{"compound": "monoclinic BaYNiTe3", "space_group": "C2/m", "method": "ML-r2SCAN+rVV10", "rigidity modulus [GPa]": 22.0}
{"compound": "SrCu3Zn2", "space_group": "Cmcm", "method": "ML-r²SCAN", "rigidity modulus [GPa]": 28.3}